formula, symmetry, system, functional, remark, result
Rh7PtIr7CuTh14Tb2, P21/m, -, ML-r2SCAN meta-GGA, -, resistivity ρ at 300 K 44.6 μΩ·cm
tristrontium aluminate, I4/mmm, "(114)-oriented surface, from the bulk band edges", ML-HSE06 hybrid DFT, -, E_vac − E_VBM 4.94 eV
Ti15Mo4PRh13, Pmm2, -, ML-r2SCAN meta-GGA, -, bulk modulus K 210 GPa
SnSc3O6, Cmc21, -, ML-r2SCAN meta-GGA, -, resistivity ρ at 300 K 72 μΩ·cm
NiPaU3Ba4K3S16, Pm, -, ML-r2SCAN meta-GGA, -, electronic contribution to the dielectric constant from r2SCAN 6.61
"melt-quenched amorphous LaHfOxNy (La:Hf = 56:44, O:N = 80:20)", -, -, ML-r2SCAN meta-GGA, a learned potential made the glass, static k value 24.0
monolayer SnS2 on Tl(0001), -, -, ML-r2SCAN+rVV10 with HSE06 band edges, this method failed a lab check, Schottky barrier to the conduction band 0.15 eV
ordered SrSe0.25S0.75, Cmmm, -, ML-r2SCAN and r2SCAN+rVV10, -, electronic contribution to the dielectric constant 4.42